1. Mg-Zr-Pt compound Mg4ZrPt15 in Pmn21: ML-r²SCAN Drude plasma energy ħΩ_p 3.97 eV
2. CrHf gate electrode on a-ZrO2: ML-r²SCAN (remark: a learned potential made the glass) work of adhesion W_ad for rigid separation 4.09 J/m²
3. Sc-La-Au-Al compound Sc2LaAu4Al in R-3m: ML-HSE06 estimated bandgap 0.00 eV
4. Fm-3m TiN(100) on P4/nmm ZrSiS(001): ML-r2SCAN+rVV10 (remark: this method failed a lab check) work of separation W_sep 0.83 J/m²
5. TaN(11-20) (P-62m) on monoclinic LuNbO4(110): ML-r2SCAN+rVV10 (remark: this method failed a lab check) work of separation W_sep 1.11 J/m²
6. Pnma TiB(210) on Pm-3m BaSnO3(100): ML-r2SCAN+rVV10 (remark: this method failed a lab check) work of separation W_sep 3.07 J/m²
7. yttrium vanadium oxide YV3O9 in C2/c: ML-r2SCAN+rVV10 compression modulus 32.4 GPa
8. titanium copper oxide TiCuO3 in R-3: ML-r2SCAN and r2SCAN+rVV10 static dielectric constant κ 24.3
9. In3AlSb4 in P-43m, (210) surface, from the bulk band edges: ML-r2SCAN+rVV10 IP 4.64 eV
10. Zr3NbC4 in C2/m, (100) surface: ML-PBEsol work function Φ 3.73 eV
11. CaCO3 in Pnma, (100) surface, from the bulk band edges: ML-HSE06 IP 7.50 eV
12. scandium magnesium sulfide Sc4MgS7 in Cm, at 300 K: ML-r²SCAN isotope-pure lattice thermal conductivity (LTC) 2.74 W/m·K
13. Nb3Sb gate electrode on a-ZrO2, interfacial oxygen 2 nm⁻²: ML-r²SCAN (remark: a learned potential made the glass) work of adhesion W_ad for rigid separation 2.60 J/m²
14. 1L ZrS2 on an Au(111) electrode: ML-r2SCAN+rVV10 work of adhesion W_adh for rigid separation 0.62 J/m²
15. non-crystalline Zn0.7Ta0.3O1.45: ML-r2SCAN+rVV10 (remark: a learned potential made the glass) E_form -2.21 eV/atom
16. monolayer HfS2 on Mg(10-10): ML-r2SCAN+rVV10 with HSE06 band edges (remark: this method failed a lab check) n-type Schottky barrier 0.25 eV